ML estimates for real and hypothetical materials (not simulated directly)

Hf-Pd-Cr compound HfPd₆Cr (R3) by ML-r2SCAN -> longitudinal sound velocity 4.59 km s⁻¹